Estimated by a model fitted to DFT

formula  symmetry  case  theory  remark  result
wurtzite AlN  -  nearest-neighbor pair of a Li_Al substitution and a Fe_Al substitution  ML-HSE06  shallow levels aren't counted  (-2/-3) level measured from the valence band maximum 4.64 eV
rhombohedral LaAlO3  -  Ca on the La site paired with Cd replacing a La atom  ML-estimated HSE06  shallow levels aren't counted  +2/+1 thermodynamic level (from VBM) 0.08 eV
baddeleyite (ZrO2)  -  Ge_Zr-In_Zr complex  surrogate HSE06  -  pair binding energy for a Fermi level at mid-gap 0.2 eV
anatase TiO2  I41/amd  Ca on Ti's site next to Te on O's site  ML-estimated HSE06  -  binding energy (positive if they attract) (between neutral defects) 2.45 eV
m-HfO2  -  Fe on Hf's site next to a vacancy of O  ML-HSE06  shallow levels aren't counted  transition level above valence band (+3/+2) 0.12 eV
rock-salt MgO  -  Hf on the Mg sublattice and the C_O substitutional defect side by side  estimated HSE06  shallow levels aren't counted  transition level above valence band (+6/+5) 0.89 eV
HfZrO4  Pc  Ga-on-Zr substitution as a nearest neighbour of the Ge-on-Hf substitution, an ordered alloy  estimated HSE06  -  Fermi-level-dependent binding energy at the host's own trapped hole's level 0.23 eV
4H-SiC  P63mc  nearest-neighbour configuration of Ag substituting for C and Cl occupying one C site  ML-predicted HSE06  shallow levels aren't counted  +2/+1 level relative to the VBM 1.17 eV